At the ML-r2SCAN level, Pb4IF7 (space group Cmcm) shows an electronic dielectric constant of 3.94.
According to ML-HSE06, K2CuNb2O7 (space group P-31c) has an electronic dielectric constant of 3.86.
According to ML-r²SCAN+U and HSE06, NiCoCl4 (space group P2/m) has an electronic dielectric constant of 3.47.
At the ML-r2SCAN level, AcInO3 (space group Pnma) shows an electronic dielectric constant of 4.40.
At the ML-r2SCAN level, Cs9Y4Tl3O24 (space group C2/m) shows an electronic dielectric constant of 3.47.
At the ML-r2SCAN level, MgB2O4 (space group P21/c) shows an electronic dielectric constant of 2.86.
According to ML-r²SCANh, Mg2Zn3Cd3Te4S4 (space group P3m1) has an electronic dielectric constant of 5.82.
According to ML-HSE06, CaNd2Ga2O7 (space group Cc) has an electronic dielectric constant of 3.91.
According to ML-HSE06, on the structure from r²SCAN+U, BiMnPaO6 (space group P312) has an electronic dielectric constant of 6.06.
At the ML-HSE06 level, Fe(NH3)2PO4 (space group P21/c) shows an electronic dielectric constant of 2.99.
According to ML-r2SCAN, Te9S3N8O8 (space group C2/c) has an electronic dielectric constant of 6.00.
At the ML-r2SCAN level, InGa3O6 (space group P63/mcm) shows an electronic dielectric constant of 3.95.
At the ML-HSE06 level, Sr2Ti3Si3Ge2O18 (space group P1) shows an electronic dielectric constant of 3.44.
At the ML-r2SCAN level, LiSbF6·H2O (space group Imma) shows an electronic dielectric constant of 1.97.
According to ML-HSE06, Mn2In7GaFe6O24 (space group P-1) has an electronic dielectric constant of 4.83.
At the ML-r²SCAN and HSE06 level, YbBi2S2IO2 (space group Cm) shows an electronic dielectric constant of 7.23.
According to ML-r2SCAN, BaSr3C2O8 (space group Pbam) has an optical dielectric constant calculated with r2SCAN of 3.05.
According to ML-r2SCAN, K2In3Ga3Ag4S12 (space group I-4) has an optical dielectric constant calculated with r2SCAN of 5.55.
At the ML-r²SCAN+U and HSE06 level, LiFe(SO4)2 (space group P3) shows an electronic dielectric constant of 2.90.
According to ML-HSE06, InGeAsS (space group R3m) has an electronic dielectric constant of 8.9.
At the ML-r2SCAN level, HAlO2 (space group Pmmn) shows an electronic dielectric constant of 2.88.
At the ML-r2SCAN level, C9H16B9NO (space group P-1) shows an optical dielectric constant calculated with r2SCAN of 2.84.
At the ML-r2SCAN level, MoSn15Ge16Si31As (space group P1) shows an electronic dielectric constant of 15.0.
At the ML-HSE06 level, Mg2NF (space group I41/amd) shows an electronic dielectric constant of 3.47.